ML-r2SCAN predicts that the As–Au antisite pair in Ba₃AuAs (C2/m) (charge: 0) has a ΔE for site exchange of a nearby atom pair of 0.26 eV.